formula & space group & case & method & remark & result \\
\hline
melt-quenched amorphous N$_{43}$H$_{30}$Ni$_{25}$Si$_2$ (mass density 1.649 g cm⁻³) & - & - & ML-r²SCAN+rVV10 & a learned potential made the glass & Young's modulus 55 GPa \\
TiNbS$_4$ homobilayer & - & - & ML-r²SCAN+rVV10 & this method failed a lab check & work of adhesion (W$_{ad}$) 0.35 J m-2 \\
Sm3BO6 & R-3 & - & ML-hybrid DFT (HSE06) & 4f levels left out & predicted band gap 5.8 eV \\
LiNb$_2$Se$_4$ & P6$_3$22 & - & ML-DFT (r2SCAN) & - & incompressibility 54 GPa \\
Hf$_3$O$_5$ & C2/c & - & ML-DFT (r2SCAN) & - & G-modulus 97 GPa \\
C$_{10}$H$_{15}$ClCuN$_2$O$_2$S & P$\bar{1}$ & - & ML-r²SCAN+rVV10 & - & incompressibility 14 GPa \\
C2/m TaAs$_2$ (20$\bar{1}$) on a R$\bar{3}$m CaCN$_2$ (01$\bar{1}$2) substrate & - & - & ML-r²SCAN+rVV10 with HSE06 band edges & this method failed a lab check & n-type barrier height 3.1 eV \\
SrNi$_2$AsN & Cmcm & - & ML-hybrid DFT (HSE06) & - & predicted band gap 0.0 eV \\
melt-quenched amorphous Si$_{50}$Se$_{28}$S$_{22}$ & - & - & ML-r²SCAN+D3 & a learned potential made the glass & ΔE$_{form}$ -0.3 eV/atom \\
Hg$_x$Zn$_{1-x}$Te (x = 0.0625)–AlAs$_{1-x}$P$_x$ (x = 0.4375) heterointerface, pseudomorphic on GaAs$_{0.9375}$P$_{0.0625}$(001) & - & - & ML-HSE06+SOC & this method failed a lab check & VBO (Hg$_{0.0625}$Zn$_{0.9375}$Te − AlAs$_{0.5625}$P$_{0.4375}$) 1.1 eV \\
melt-quenched amorphous Nb$_2$O$_5$-doped SiO$_2$ (3.6 mol% Nb$_2$O$_5$) & - & - & ML-DFT (r2SCAN) & a learned potential made the glass & static dielectric constant 4.1 \\
Cs$_2$CdGeO$_4$ & P2$_1$ & - & ML-r²SCAN+rVV10 & - & predicted band gap 3.1 eV \\
Ta5GaC2 & I4/mcm & - & ML-DFT (r2SCAN) & - & plasma energy ħω_p 2.7 eV \\
K2NaPaSe4 & P2/m & - & ML-r²SCAN+rVV10 & - & hole effective mass 1.7 m_0 \\
In$_2$GeS$_2$ & P$\bar{3}$m1 & temperature: 300 & ML-r²SCAN+rVV10 & - & average LTC at 300 K excluding isotope scattering, from r2SCAN Boltzmann transport calculations 8 W/(m·K) \\
Cu$_2$CdO$_4$ & I4$_1$/amd & - & ML-r²SCAN+U & - & CBM effective mass 1.7 m_0 \\
CaLa$_2$Co$_9$(10$\bar{1}$1) surface & R$\bar{3}$m & - & ML-DFT (r2SCAN) & - & γ$_{surf}$ 1.2 J m-2 \\
a-Ni$_{74}$Co$_{17}$P$_6$La$_3$ & - & - & ML-DFT (r2SCAN) & a learned potential made the glass & density 8.6 g cm⁻³ \\
SrAl$_2$Te$_4$ & Cccm & temp. 300 K & ML-r²SCAN+rVV10 & - & κ$_L$ (isotopically pure) 1.8 W/(m·K) \\
TiAl(101) on PbF2(110) (fluorite structure) & - & - & ML-r²SCAN+rVV10 & this method failed a lab check & separation work 1.5 J m-2 \\
Mg$_5$LaAl$_6$ & Immm & - & ML-DFT (r2SCAN) & - & E$_{form}$ -0.1 eV/atom \\
Mo$_2$Sb$_2$O$_{11}$ & R32 & - & ML-r²SCAN+rVV10 & - & hole effective mass 7 m_0 \\
rhodium trifluoride (RhF$_3$) & R$\bar{3}$c & oxygen replacing fluorine & ML-r²SCAN with HSE06 band edges & further charges may be stable & ε(+/0) − E$_v$ 0.6 eV \\
Ti9Ge4C & P63/mmc & - & ML-DFT (r2SCAN) & - & G-modulus 95 GPa \\
BPdCu$_6$ & C2/m & - & ML-DFT (r2SCAN) & - & incompressibility 168 GPa \\
Co$_3$Ta$_2$VO$_9$ & P$\bar{3}$m1 & - & ML-r²SCAN+U & - & G-modulus 78 GPa \\
ZnGa$_2$As$_2$S & P$\bar{4}$m2 & - & ML-r²SCAN+rVV10, quasi-harmonic to first order & - & α$_V$/3 at 300 K (r2SCAN) 7 ×10⁻⁶ K⁻¹ \\
Sc$_2$Ge$_5$ & Pmmn & - & ML-DFT-PBEsol & - & electrical resistivity at 300 K 23 uOhm cm \\
Cr$_2$Rh$_2$C & R$\bar{3}$m & - & ML-DFT (r2SCAN) & - & incompressibility 226 GPa \\
Bi$_2$CuTiO$_6$ & R3 & - & ML-DFT (r2SCAN) & - & predicted band gap 1.0 eV \\
Ba$_4$SrAu$_2$ & R$\bar{3}$m & - & ML-DFT (r2SCAN) & - & G-modulus 6 GPa \\
a-Fe$_{47}$Ni$_{26}$Zr$_{14}$B$_{13}$ & - & - & ML-DFT (r2SCAN) & a learned potential made the glass & per-atom formation energy -0.1 eV/atom \\